According to ML-r2SCAN, Nb$_{3}$SbTe$_{3}$ in P6$_{3}$/m has a room-temperature resistivity of 148 μΩ cm. At the ML-HSE06 level, the (100) face of Pd$_{3}$Ra$_{4}$Ba$_{2}$F$_{18}$ in Cmce (from the bulk band edges) shows an ionization potential (IP) of 7.26 eV. At the ML-r2SCAN+rVV10 level, the (101) surface of Ag4CdP12 in Pbcn shows a surface energy γ of 0.71 J/m². According to ML-r2SCAN, Au$_{2}$Zn$_{2}$Ni$_{3}$ in C2/m has a bare plasma frequency ω$_{pl}$ of 4.99 eV.